Surrogate-model predictions

1. 4H-silicon carbide [#186], complex of Mn in an interstitial position and C on the Si site: ML-estimated HSE06 (remark: shallow levels aren't counted) transition level above valence band (+2/+1) 1.15 eV